Values estimated by a neural network for materials that may not exist (not simulated directly).

Formula & Symmetry & System & Theory & Remark & Result \\
\hline
glassy K$_{2}$O/P$_{2}$O$_{5}$-doped SiO$_{2}$ (5.5 mol% K$_{2}$O and 5 mol% P$_{2}$O$_{5}$) & - & - & ML-r²SCAN & a learned potential made the glass & static dielectric constant 4.47 \\
Ca$_{2}$N/diamond(100) stack & - & - & ML-r2SCAN with HSE06 band edges & this method failed a lab check & electron Schottky barrier 4.24 eV \\
Ta2O4(CO3) & C2/c & (001) surface, from the bulk band edges & ML-r2SCAN+rVV10 & - & ionization energy 8.66 eV \\
Pd$_{4}$Ba$_{5}$S (001) surface & P$\bar{4}$m2, No. 115 & - & ML-r²SCAN & - & work function Φ 2.02 eV \\
Hf2TaAlIrW & Immm & - & ML-r²SCAN & - & shear modulus 92 GPa \\
Ba6PtAg & P-31c & (0001) surface & ML-r²SCAN & - & E$_{ads}$(F) from r2SCAN -3.08 eV \\
AgMg(110) bonded to ZrO$_{2}$(210) (polar orthorhombic hafnia structure) & - & - & ML-r2SCAN+rVV10 & this method failed a lab check & work of interfacial separation per unit area 1.28 J m-2 \\
Ta$_{2}$PbO$_{6}$ & C2/c, No. 15 & - & ML-r²SCAN & - & r2SCAN electronic dielectric constant 5.22 \\